Estimated by a model fitted to DFT

We ran surrogate HSE06 on a nearest-neighbor pair of N at an O site and As replacing a Sn atom in rutile SnO2 and found that its binding energy with the Fermi level at the valence band's top is -0.31 eV.
We ran surrogate HSE06 on a single Cl atom replacing O adjacent to a single F atom replacing O in anatase TiO2 and found that its binding energy (positive if they attract) (Cl_O(+1) + F_O(+1) → Cl_O–F_O(+2)) is -0.01 eV.
When the Hf_Al-K_i pair in sapphire (Al2O3) is calculated with surrogate HSE06, the binding energy (positive if they attract) (Hf_Al(0) + K_i(+1) → Hf_Al–K_i(+1)) is 0.39 eV.
We ran ML-estimated HSE06 on the Y_Ga substitutional defect immediately neighbouring the C-on-Ga substitution in wurtzite GaN (space group P63mc) and found that its binding energy (positive if they attract) (C_Ga(+1) + Y_Ga(0) + e⁻ → C_Ga–Y_Ga(0)) is 0.75 eV.
When an interstitial Mn atom with an extra Mn atom between lattice sites as its nearest neighbour in 3C-SiC (space group F-43m) is calculated with ML-HSE06, the binding energy associated with Mn_i(0) + Mn_i(+1) → Mn_i–Mn_i(+1) is 1.28 eV.
When a defect pair of substitutional zinc and the vanadium interstitial in silicon (Si) is calculated with ML-predicted DFT-HSE06, the E_bind (Zn_Si^{-} + vanadium_i^{2+} ⇌ (Zn_Si-vanadium_i)^{+}, isolated defects minus complex) is 1.96 eV.
We ran ML-estimated HSE06 on an extra W atom between lattice sites immediately neighbouring one Ta atom in place of a host W atom in 2H-WSe2 and found that its binding energy (positive if they attract) (Fermi level at the valence band's top) is 1.11 eV.
We ran surrogate HSE06 on interstitial Be next to interstitial H in 2H-WS2 (space group P63/mmc) and found that its binding energy with the Fermi level at the valence band's top is 0.11 eV.
We ran ML-HSE06 on Au replacing a Si atom paired with a Cu atom at an interstitial site in zinc-blende SiGe (space group F-43m) (an ordered alloy) and found that its complex binding energy, Au_Si(0) + Cu_i(+1) → Au_Si–Cu_i(+1) is 0.45 eV.
When one Si atom in place of a host Zn atom directly beside Y at a site normally held by Zn in zinc-blende ZnSe (space group F-43m) is calculated with ML-predicted HSE06, the E_B (neutral) is 0.33 eV.
We ran ML-predicted HSE06 on one K atom in an interstitial position and an extra O atom between lattice sites side by side in germanium and found that its binding energy with pair and constituents neutral is 0.39 eV.
When Al on La's site next to W on La's site in hexagonal La2O3 is calculated with ML-HSE06, the binding energy of the +1 complex is 0.35 eV.
When the Cl_P-Ti_In complex in zinc-blende InP (space group F-43m) is calculated with ML-HSE06, the binding energy (positive if they attract) (Cl_P(+2) + Ti_In(0) → Cl_P–Ti_In(+2)) is 0.35 eV.
We ran ML-HSE06 on substitutional Mg on the B site next to the Re-on-B substitution in BN (space group F-43m) and found that its defect-pair binding energy for Mg_B(-1) + Re_B(+2) → Mg_B–Re_B(+1) is 1.63 eV.
We ran ML-HSE06 on In in place of one Hf atom next to an extra, interstitial H atom in HfO2 (space group Pca21) and found that its complex binding energy, In_Hf(0) + H_i(+1) → In_Hf–H_i(+1) is 0.19 eV.
When the nearest-neighbour configuration of an interstitial Be atom and the Mg_Mo substitutional defect in 2H-MoS2 (space group P63/mmc) is calculated with estimated HSE06, the binding energy (positive if they attract) (Mg_Mo(-2) + Be_i(+2) → Mg_Mo–Be_i(0)) is 2.31 eV.
We ran ML-predicted HSE06 on Sc substituting for Si and Al at a site normally held by Si side by side in orthorhombic Si2N2O and found that its binding energy (positive if they attract) (Al_Si(0) + Sc_Si(+1) → Al_Si–Sc_Si(+1)) is 0.62 eV.
We ran surrogate HSE06 on O on N's site next to Re on Si's site in beta-Si3N4 and found that its binding energy with pair and constituents neutral is 1.71 eV.
We ran estimated HSE06 on N at an interstitial site in the first coordination shell of the Al_Ga substitutional defect in zinc-blende GaAs and found that its binding energy (positive if they attract) (Fermi level at the valence band's top) is 0.33 eV.
When Ta on the Zn sublattice and interstitial F on neighbouring sites in wurtzite ZnO is calculated with ML-predicted HSE06, the binding energy associated with Ta_Zn(+2) + F_i(-1) → Ta_Zn–F_i(+1) is 1.25 eV.
When a nearest-neighbor pair of an extra, interstitial H atom and Bi substituting for C in C (space group Fd-3m) is calculated with surrogate HSE06, the binding energy (positive if they attract) (Bi_C(-1) + H_i(0) → Bi_C–H_i(-1)) is 0.9 eV.
We ran ML-estimated HSE06 on the Li_Ga substitutional defect and the C_i defect side by side in β-Ga2O3 and found that its reaction energy gain for Li_Ga(+1) + C_i(+2) → Li_Ga–C_i(+3) is 2.17 eV.
When Mo on In's site next to a vacancy of O in bixbyite In2O3 is calculated with estimated HSE06, the energy gain upon Mo_In(+3) + v_O(+2) → Mo_In–v_O(+5) is -1.91 eV.
We ran ML-predicted HSE06 on an extra Mn atom between lattice sites paired with one Na atom in an interstitial position at nearest-neighbour distance in fluorite CaF2 and found that its binding energy of the pair in charge state 0 is 0.95 eV.